Please note that all values here are machine-learned estimates of the indicated method's results, not actual calculations or measurements. Some random noise has been added.

Note on the Al-Cr pair (Al_i–Cr_i) in Ge (germanium): binding energy (positive if they attract) (between neutral defects) with ML-estimated DFT-HSE06 is about 1.24 eV.
The ML-estimated r2SCAN+rVV10 number for the relaxed work of separation (cost per unit area of detaching the film, with the impurity on the more favourable face) of a layer of CuAu(101) on a substrate of ZrO$_{2}$(001) (tetragonal zirconia structure) with 10.1 atoms of silicon per square nanometre sandwiched between them (remark: this method failed a lab check: a work of adhesion's change between two substrates) is about 1.1 J/m^2.
ML-estimated DFT-r2SCAN segregation energy (energy change on moving the dopant from inside the semiconductor to its most stable interface site) for tin on the Si sublattice at the junction of a-Hf$_{0.7}$Al$_{0.3}$O$_{1.59}$N$_{0.18}$ and SiGe(001) (remark: an idealized interface; a learned potential made the glass): -0.2 eV.
If ML-estimated r2SCAN+rVV10 is used for the Sn(100)/W-terminated WC(0001) (tungsten carbide structure) interface with a sheet density of 2.3e14 fluorine atoms per cm² (remark: this method has passed no lab check, and failed one on pairs that react), the resulting work of separation (relaxed separated slabs minus the joined interface, per unit area, with the impurity on its preferred side) is 2.2 J/m^2.
